Output of a DFT surrogate for real and hypothetical materials:

Compound  Space group  Case  Functional  Remark  Total magnetic moment change ΔM upon vacancy formation [μ_B]
rubidium magnesium oxide (RbMg3O6)  C2/m  neutral O vacancy (V(O))  ML-DFT-r2SCAN  -  -0.08
Sr2AsBr  R-3m  neutral Br vacancy (V(Br))  ML-DFT-r2SCAN  -  1.00
calcium lanthanum telluride (CaLaTe2)  P4/mmm  neutral Ca vacancy (V(Ca))  ML-DFT-r2SCAN  -  0.00
Ga2SeO2  R-3m  neutral Ga vacancy (V(Ga))  ML-r2SCAN+rVV10  -  0.61
Ga5Sb3S3  Pmm2  neutral S vacancy (V(S))  ML-r2SCAN+rVV10  -  0.00
CuAlSiSe4  I-4  neutral Se vacancy (V(Se))  ML-DFT-r2SCAN  -  0.00
LiBa3AlAs2S2  P2/m  neutral S vacancy (V(S))  ML-DFT-r2SCAN  -  0.00
BaP2Li4  Cmcm  neutral P vacancy (V(P))  ML-r2SCAN+rVV10  -  0.20
titanium niobium nitride (Ti4NbN5)  I4/mmm  neutral N vacancy (V(N))  ML-DFT-r2SCAN  -  0.00
Bi2O3 (bismuth(III) oxide)  R-3m  neutral Bi vacancy (V(Bi))  ML-DFT-r2SCAN  -  0.94
Ba3Ge4Te  Pnma  neutral Te vacancy (V(Te))  ML-r2SCAN+rVV10  -  0.00
barium uranium sulfide (Ba4US6)  R-3c  neutral U vacancy (V(U))  ML-r2SCAN+rVV10  -  -2.06
AgBTeO5  P21/c  neutral O vacancy (V(O))  ML-DFT-r2SCAN  -  0.00
As2Se4O11  P21/c  neutral Se vacancy (V(Se))  ML-DFT-r2SCAN  -  0.01
Zn2OCl2  Fddd  neutral Zn vacancy  ML-DFT-r2SCAN  -  1.22
ZnTiO3 (zinc metatitanate)  R-3  neutral O vacancy (V(O))  ML-DFT-r2SCAN  -  0.00
Ti-Zn compound Ti2Zn3  I4/mmm  neutral Ti vacancy (V(Ti))  ML-DFT-r2SCAN  -  1.50
Ca4SiSe2  Cmcm  neutral Se vacancy (V(Se))  ML-DFT-r2SCAN  -  0.00
La9TmScAl2O18  P-1  neutral O vacancy (V(O))  ML-DFT-r2SCAN  4f moments left out  0.00
radium rhodium oxide (Ra6Rh5O15)  R32  neutral O vacancy (V(O))  ML-DFT-r2SCAN  -  0.01
Y2Si2O7 (yttrium pyrosilicate)  Fd-3m  neutral O vacancy (V(O))  ML-DFT-PBEsol  -  0.00
strontium hafnium zirconium nitride (Sr4Hf3ZrN8)  I41/amd  neutral N vacancy (V(N))  ML-DFT-r2SCAN  -  0.00
Sc-Cu-Rh compound Sc5CuRh6  Cmmm  neutral Cu vacancy (V(Cu))  ML-DFT-r2SCAN  -  0.00
rubidium silver iridium oxide (Rb5Ag3IrO6)  Ibam  neutral O vacancy (V(O))  ML-DFT-r2SCAN  -  0.00